Machine-learning estimates, not calculations

crystal & symmetry & case & functional & remark & result \\
\hline
hexagonal boron nitride & - & Ga–P complex (GaN–PN) & estimated HSE & - & binding energy of the complex ((Ga_N–P_N)[+1] from Ga_N[+1] + P_N[0], > 0 is attractive) 1.16 eV \\
monoclinic ZrO2 & P21/c & Be on Zr's site next to interstitial F & ML-estimated HSE & shallow levels aren't counted & charge-state transition level (−1/−3) referenced to the VBM 2.29 eV \\
wurtzite ZnO & P63mc & vacancy of O next to interstitial Co & ML-estimated HSE & - & binding energy of the complex (neutral defects, > 0 is attractive) 0.32 eV \\
monoclinic gallium oxide & - & Be–Fe complex (Be_Ga–Feᵢ) & estimated HSE & shallow levels aren't counted & charge-state transition level (+2/+1) referenced to the VBM 0.44 eV \\
low quartz (silica) & - & As–As complex (AsO–AsSi) & estimated HSE & - & binding energy of the complex ((As_O–As_Si)[0] from As_O[−1] + As_Si[+1], > 0 is attractive) 3.36 eV \\
cubic carbon & Fd3̄m, #227 & B–F complex (BC–FC) & surrogate HSE & shallow levels aren't counted & charge-state transition level (−1/−2) referenced to the VBM 4.81 eV \\
SrTiO3 & I4/mcm & Re migration by the interstitial mechanism, tetragonal, charge +2 & ML-predicted HSE & - & migration barrier 2.07 eV \\
wurtzite GaN & P63mc & vacancy of Ga next to interstitial Ni & ML-HSE & - & binding energy of the complex (neutral defects, > 0 is attractive) 3.96 eV \\